Estimates, from a fitted model

ML-estimated thermal conductivity [W/(m K)]:
Sm4RuS3O5 | 2.9
BeGeAs2 | 37
MgSi0.97Sn0.03N2Yb0.02O0.03 | 16
Co0.92Cu0.08Zr2S5 | 2.1
AlAs3Cd3 | 1.7
Tl3BiS3 | 0.40
FeRu2O5 | 9
Ag2InSb2 | 19
As1.71P0.29SnZn | 2.5
ordered Ge0.5Sn0.5O2 | 37
Be3Nb2S8 | 2.3
Nb2PdS6 | 13
YOBiSe2 | 1.5
Cd4Cu7P | 41
Ho2LuCl3O3 | 3.2
Ca2.958Mn0.0024Zn0.0006Fe0.099Al1.94Si3O12 (space group Ia-3d) | 7.3
K3AgTe2 | 1.1
FCl | 1.8
Sr0.05Ba0.95TiO3 | 3.9
Fe12P5 | 4.4
BaCS3 | 1.1
Zr1.2Ti0.8CoP5 | 7.0
Cs3SeCl7 | 0.46
ordered Zn0.5Cd0.5GeAs2 (space group I-4, tetragonal) | 4.8
PAuO4 | 7.2
TiSnS4 | 2.1
KBe2Zn2SbSe6 | 0.9
RbBaF3 | 1.9
Ba3Mo2O9 | 2.0
Sr1.812H2.618Br0.25I0.75 | 1.7
NdYS3 | 1.6
Ga15P9PbSe9S | 2.5